Rough figures, taken from calculations and perturbed at random.

The approximate DFT-HSE06 functional places the ΔE (main interface site → interstitial site in bulk Si$_{0.75}$Ge$_{0.25}$) for Li as an interstitial at the interface of Si on Si0.75Ge0.25(001) (1.66×10¹⁴ per cm²) (remark: the alloy is an ordered stand-in) at 0.08 eV.
According to approximate DFT-r2SCAN, the energy for Al-site substitution in the AlN interior with respect to the main interfacial site for the Sn-for-Al or Sn-for-Ga substitution at the heterointerface of AlN on (0001)-oriented GaN (areal density 2.85 × 10¹⁴ cm⁻²) equals 0.24 eV.
Within the approximate DFT-r2SCAN approximation, the ΔE (main interface site → interstitial site in bulk In$_{0.25}$Ga$_{0.75}$N) for Cu as an interstitial at the interface of In0.25Ga0.75N on GaN(0001) (2.85×10¹⁴ per cm²) takes the value about -0.1 eV.
The substitutional impurity energy in the seventh atomic plane of silicon, referenced to the principal interface site obtained with approximate DFT-r2SCAN for As substituting for Si at the interface between GaP and the Si(001) substrate (areal density 1.69 × 10¹⁴ cm⁻²) is about 0.05 eV.
Entry for substitutional In on Ge or Si sites at the Ge/Si(111) interface (areal density 1.95 × 10¹⁴ cm⁻²): approximate DFT-r2SCAN energy on the substitutional site in the interior of Ge relative to the main interface site = -0.07 eV.
Result for Sn substituting for Ge at the interface between GaAs and the Ge(001) substrate (areal density 1.55 × 10¹⁴ cm⁻²), approximate DFT-r2SCAN level, energy on the substitutional site in the interior of Ge relative to the main interface site: about 0.2 eV.
For the Ge/Si$_{0.25}$Ge$_{0.75}$(001) heterojunction with an interfacial Ge or Si atom replaced by As (areal density 1.59 × 10¹⁴ cm⁻²) (remark: the alloy is an ordered stand-in), we find the approximate DFT-HSE06 solute energy relative to the main interface site (substituted for Ge, second atomic layer on the Si$_{0.25}$Ge$_{0.75}$ side) to be -0.03 eV.
Property: energy for In-site substitution in the In$_{0.5}$Al$_{0.5}$P interior with respect to the main interfacial site; system: silicon incorporated on aluminum, gallium or indium sites at the interface between In$_{0.5}$Al$_{0.5}$P and the In$_{0.5}$Ga$_{0.5}$P(001) substrate (areal density 1.55 × 10¹⁴ cm⁻²); approximate DFT-r2SCAN value: about 0.2 eV.
In this work, the energy on the Ga site in the third GaN atomic layer relative to the main interface site for Be in place of Ga or In at the interface of In0.25Ga0.75N on GaN(0001) (2.85×10¹⁴ per cm²) at the approximate DFT-r2SCAN level is 0.3 eV.
The approximate DFT-r2SCAN substitutional impurity energy in the seventh atomic plane of germanium, referenced to the principal interface site for Se substituting for Ge at the interface between GaAs and the Ge(001) substrate (areal density 1.55 × 10¹⁴ cm⁻²) is about 0.4 eV.
Q: What is the approximate DFT-HSE06 substitutional impurity energy in the second atomic plane of germanium, referenced to the principal interface site for the Ge/Si$_{0.25}$Ge$_{0.75}$(001) heterojunction with an interfacial Ge or Si atom replaced by Sn (areal density 1.59 × 10¹⁴ cm⁻²) (remark: the alloy is an ordered stand-in)? A: about 0.06 eV.
The dopant energy on the Si lattice site in the third Si atomic layer from the interface, relative to the primary interface site for substitutional Te on Ge or Si sites at the Si$_{0.5}$Ge$_{0.5}$/Si(001) interface (areal density 1.69 × 10¹⁴ cm⁻²) (remark: the alloy is an ordered stand-in), according to approximate DFT-r2SCAN, is 0.0 eV.
The ΔE (main interface site → interstitial site in bulk In$_{0.5}$Al$_{0.5}$P) that approximate DFT-HSE06 assigns to In$_{0.5}$Al$_{0.5}$P on In$_{0.5}$Ga$_{0.5}$P(001) with Cl incorporated interstitially at the interface (areal density 1.55 × 10¹⁴ cm⁻²) is 0.0 eV.
